Compound & Symmetry & System & Functional & Remark & Result \\
\hline
a-Hf0.8Y0.2O1.63N0.18 on top of ML MoSe2 & - & - & ML-r2SCAN with hybrid band edges & a learned potential made the glass; this method failed a lab check & CBO (Hf0.8Y0.2O1.63N0.18 relative to MoSe2) 2.18 eV \\
Ba2Pd5Sn3 & Ibam & - & ML-r2SCAN & - & ωp 2.86 eV \\
Ba4Ga2O7 & P21/c & N on O's site & ML-r2SCAN with HSE06 band edges & further charges may be stable & trap level Et − Ev (0/-1) 2.16 eV \\
ordered TiCuAs0.5P1.5 & P63/mmc, no. 194 & - & ML-r2SCAN+rVV10 & without LO-TO splitting & top zone-centre optical mode 391 1/cm \\